Estimates for ideal, clean interfaces

formula & functional & remark & work of separation [J/m²] \\
\hline
tetragonal Pd$_4$S(100) grown on NaCl-type KH(110) & ML-estimated r2SCAN+rVV10 & this method failed a lab check: work of separation & 1.73 \\
antifluorite Rh$_2$P(111) grown on face-centered cubic Pt(110) & ML-estimated r2SCAN+rVV10 & - & 3.33 \\
A15 Nb$_3$Te(111) grown on hexagonal LiPd(0001) & ML-estimated r2SCAN+rVV10 & - & 3.56 \\
P63/mcm Hf5Si3(0001) on Pnma BaSi2O5(100) & ML-estimated r2SCAN+rVV10 & this method failed a lab check: work of separation & 1.26 \\
tetragonal NbTe$_4$(111) grown on pyrite-type PdSb$_2$(111) & ML-estimated r2SCAN+rVV10 & - & 1.6 \\
Fm-3m LaH2(111) on P-3c1 Mg4Ta2O9(0001) & ML-estimated r2SCAN+rVV10 & this method failed a lab check: work of separation & 0.7 \\
rhombohedral Ni$_3$S$_2$(10$\bar{1}$1) grown on tetragonal Zr$_5$Te$_4$(100) & ML-estimated r2SCAN+rVV10 & - & 0.61 \\
hexagonal VB$_2$(10$\bar{1}$2) grown on tetragonal TaRu(101) & ML-estimated r2SCAN+rVV10 & - & 4.47 \\
B2 YbIn(111) grown on TiO$_2$(101) [P4$_2$/mnm] & ML-estimated r2SCAN+rVV10 & this method failed a lab check: work of separation & 1.83 \\
P63/mmc MnSb(10-10) on Fm-3m LaS(100) & ML-estimated r2SCAN+rVV10 & - & 1.08 \\
I4/mmm ZrAl3(001) on P-4m2 CdZnTe2(001) [zincblende (100)] & ML-estimated r2SCAN+rVV10 & this method failed a lab check: work of separation & 0.94 \\
cubic Nb$_3$Ge(100) grown on cubic BN(100) & ML-estimated r2SCAN+rVV10 & this method failed a lab check: work of separation & 4.12 \\